Rough figures, taken from calculations and perturbed at random

At the approximate HSE06 level, one F atom in place of a host O atom in the first coordination shell of Zr on the Y sublattice in bixbyite Y2O3 shows a +1/0 ionization level above the VBM of 4.78 eV.

According to approximate HSE06, the 1NN complex of B at a site normally held by Al with the C-on-N substitution in wurtzite AlN (space group P63mc) has a location of ε(+2/0) above the valence band edge of 0.85 eV.

According to approximate HSE06, B on the C sublattice and a vacant C site on neighbouring sites in 4H-SiC (space group P63mc) has a complex binding energy for total charge 0 of 0.79 eV.

According to approximate HSE06, a complex of Li in place of one Ga atom and P substituting for N in hexagonal GaN (remark: Li_Ga–P_N(+4) can rearrange into a lower defect; Li_Ga–P_N(+4) has rearranged away from the named sites; Li_Ga–P_N can rearrange into a lower defect) has a binding energy of the pair in charge state +4 of 4.45 eV.

According to approximate HSE06, F on O's site next to Mg on Al's site in corundum (Al2O3) has a location of ε(+1/0) above the valence band edge of 0.32 eV.

At the approximate HSE06 level, a complex of germanium on the zirconium site and substitutional hafnium on the zirconium sublattice in monoclinic ZrO2 shows a thermodynamic charge transition level (0/-2) from the valence band of 3.23 eV.

At the approximate HSE06 level, the nearest-neighbour configuration of F occupying one O site and one Zr atom in place of a host Hf atom in polar orthorhombic HfO2 shows a location of ε(+1/0) above the valence band edge of 5.27 eV.

According to approximate HSE06, the nearest-neighbour pair of the Ga-on-Hf substitution and Mg on the Hf sublattice in HfZrO4 (space group Pc) (an ordered alloy) (remark: the host may rearrange around Ga_Hf–Mg_Hf(+1); the host may rearrange around Ga_Hf–Mg_Hf(0)) has a depth of the +1/0 level below the CBM of 4.67 eV.

According to approximate HSE06, the H_i defect next to a vacancy left by a missing Si atom in sinoite (Si2N2O) (remark: v_Si(-3) may not be converged; v_Si can rearrange into a lower defect) has a defect-pair binding energy for v_Si(-3) + H_i(+1) → v_Si–H_i(-2) of 4.07 eV.

At the approximate HSE06 level, Sc migration by the vacancy mechanism in YOF (space group R-3m) (rhombohedral, on Y's site, paired with a vacancy of Y, charge -3) shows a kinetic barrier to long-range diffusion (within the (0 0 1) plane) of 2.76 eV.

At the approximate HSE06 level, the nearest-neighbour configuration of C substituting for As and C substituting for As in B3 AlAs shows a binding energy for E_F pinned at the valence band's top of -0.78 eV.

At the approximate r2SCAN level, the -3 state of La-site Al with an adjacent La vacancy in La2O3 (hexagonal) (remark: The lowest form's or the saddle's largest moves, in the smaller cell and then in HSE06, add up to over 0.8 Å, so HSE06's value is less sure) shows an energy barrier for diffusion (excluding formation) (within the (0 0 1) plane) of 1.71 eV.

At the approximate HSE06 level, Ga interstitial [+1] in β-Si3N4 shows a migration barrier (along [0 0 1]) of 0.11 eV.

According to approximate HSE06, a nearest-neighbor pair of an extra, interstitial H atom and Re on the W site in bulk 2H-WSe2 (remark: the donor level of Re_W is probably too deep) has a reaction energy gain for Re_W(0) + H_i(0) → Re_W–H_i(0) of 0.86 eV.

According to approximate HSE06, Mg on Ga's site next to Zn on Ga's site in zinc-blende GaAs (space group F-43m) (remark: Mg_Ga–Zn_Ga(-1) may not be converged) has a binding energy (positive if they attract) (Mg_Ga(-1) + Zn_Ga(-1) + h⁺ → Mg_Ga–Zn_Ga(-1)) of 0.37 eV.

According to approximate HSE06, a nearest-neighbor pair of an O vacancy and a vacancy on the O site in bixbyite Sc2O3 has an energy of the 0/-1 transition above the valence band top of 5.6 eV.